Calculated results with some random noise added

P on Si moving with a neighbouring V_Si in NiSi (orthorhombic) was studied in approximate r2SCAN, where its migration enthalpy (at least along [0 1 0]) equals 1.86 eV.
Within approximate r2SCAN, mobile interstitial C [+4] in LaAlO3 in R-3c (rhombohedral) is found to have a diffusion barrier (within the (0 0 1) plane) of 2.67 eV.